Learned estimates of DFT results (not first-principles results).

When SrZn2Cd8Co4O18 in No. 65 is calculated with ML-r2SCAN meta-GGA, the reflectivity for light of wavelength 550 nm is 22 %.
We ran ML-r2SCAN meta-GGA on Ba6Al6Mo3Au5 in No. 142 and found that its reflectivity for light of wavelength 550 nm is 49 %.
When Mg6In5Bi in No. 71 is calculated with ML-r2SCAN meta-GGA, the reflectivity for light of wavelength 550 nm is 79 %.
We ran ML-r2SCAN meta-GGA on CY in No. 63 and found that its reflectivity for light of wavelength 550 nm is 34 %.